Compound  Symmetry  System  Functional  Remark  Result
Tm2SrO4  No. 62  -  ML-HSE  -  electronic dielectric constant 3.7
Zr7ZnCuIr  P4/mcc  -  ML-r²SCAN  -  bare plasma frequency ωpl 2.7 eV
Al4V2Sc  No. 139  (110)-oriented surface  an ML model of the study of adsorption in HSE06 (starting from r2SCAN+rVV10's structures)  -  HSE06 adsorption energy of O -2.0 eV
Zr5Pt3N  P63/mcm  (20-21) surface  ML-r²SCAN  -  surface energy per unit area 1.9 J m⁻²
Ti3SiC2 (0001) (P63/mmc) on an AlSb (110) (F-43m) substrate  -  -  ML-r2SCAN+rVV10 with HSE06 band edges  this method failed a lab check  Schottky barrier to the conduction band 0.8 eV
Al (110) (Fm-3m) on a LaNbO4 (22-1) (C2/c) substrate  -  -  ML-r2SCAN+rVV10 with HSE06 band edges  this method failed a lab check  Schottky barrier to the conduction band 0.8 eV
LiBa2Mg2Ga5N8  P2/m  Fe on Mg's site  ML-HSE  further charges may be stable  (−1/0) defect level above the top of the valence band 2.8 eV
interface of PbSnO3 with YInO3, coherently strained to (001)-oriented BaTiO3  -  -  an ML model of a dielectric-dependent hybrid with spin–orbit coupling  this method failed a lab check  conduction band step from PbSnO3 to YInO3 1.3 eV